Q: What does ML-G0W0 with spin-orbit coupling give for Rb2In18Sn3Te10As18 (Immm)?
A: The estimated band gap is 0.73 eV.

Task: estimate the ML-DFT-r2SCAN result for the Li3LaPd2 (11-21) surface (P6/mmm, #191).
Answer: surface energy 0.79 J/m2

Q: What does ML-DFT-PBEsol give for the Cr2CuAs2 (100) surface (P4/nmm, #129)?
A: The work function is 4.72 eV.

Task: estimate the ML-DFT-HSE06 result for IrOsSbTeSeO (P2_1, #4).
Answer: estimated band gap 0.90 eV

Task: estimate the ML-DFT-r2SCAN result for V5Rh6Si (Immm, #71).
Answer: formation energy -0.55 eV/atom

Q: What does ML-r2SCAN with hybrid band edges give for the a-Lu0.9Al0.1O1.5/GaSb heterojunction (remark: a learned potential made the glass; this method failed a lab check)?
A: The electron barrier is 2.23 eV.

Task: estimate the ML-r2SCAN with HSE06's shift result for amorphous Zr78Ga16In6 oxide (remark: a learned potential made the glass; this method failed a lab check).
Answer: estimated Tauc gap 4.98 eV

Task: estimate the ML-HSE06+SOC result for In0.375Ga0.625As/Hg0.4375Zn0.5625S0.4375Se0.4375Te0.125 on InP(001) (remark: this method failed a lab check).
Answer: electron barrier from the first layer into the second -0.10 eV